## Ti$_{2}$VN$_{3}$ (No. 71), (0 1 1) face
ML-DFT-r2SCAN results
ΔE_H* (r2SCAN): -0.4 eV

## ordered Rh$_{2}$Sn$_{1.75}$Ge$_{1.25}$ (No. 156), (0001) face
ML-DFT-r2SCAN results
ΔE_C* (r2SCAN): 3.9 eV

## Hf$_{3}$Re$_{5}$Si$_{21}$W$_{6}$ (No. 201), (1 0 0) face
an ML model of the study of adsorption in HSE06+D4 (starting from r2SCAN's structures) results
CH$_{3}$ adsorption energy (HSE06+D4): -0.1 eV

## Ag$_{8}$Ir (No. 139), (3 0 1) face
ML-DFT-r2SCAN results
NH$_{3}$ adsorption energy using the regularized-restored SCAN (r²SCAN) functional: -0.8 eV

## YNi$_{2}$Pt$_{3}$ (No. 63), (0 2 3) face
ML-BEEF-vdW, on RPBE's structures results
energy of adsorption E$_{ad}$ of hydrogen at the BEEF-vdW level: -0.6 eV

## YCu$_{3}$Se$_{4}$ (No. 223), (2 1 1) face
an ML model of the study of adsorption in HSE06 (starting from r2SCAN's structures) results
energy of hydrogen adsorption with the Heyd–Scuseria–Ernzerhof (HSE06) functional: -0.2 eV

## Ti2Pd9Ag (Amm2), (211) surface
an ML model of the study of adsorption in HSE06+D4 (starting from r2SCAN's structures) results
energy of adsorption of hydrogen from D4-corrected HSE06: -0.8 eV

## Zr$_{2}$Zn$_{3}$Sc (No. 12), (0 0 1) face
ML-RPBE results
NH$_{2}$ adsorption energy (RPBE): -1.2 eV

## ScSnP2 (R-3m), (10-14) surface
ML-RPBE results
H adsorption energy (RPBE): -0.2 eV

## NbCrC (No. 14), (1 1 $\bar{2}$) face
ML-DFT-r2SCAN results
ΔE_O* (r2SCAN): -2.6 eV

## Sc$_{2}$AuZn (No. 123), (1 0 0) face
an ML model of the study of adsorption in HSE06+D4 (starting from r2SCAN's structures) results
OH adsorption energy (HSE06+D4): -2.5 eV

## WRu$_{6}$V$_{5}$ (No. 65), (0 1 0) face
ML-RPBE results
CH$_{3}$ adsorption energy (RPBE): 0.2 eV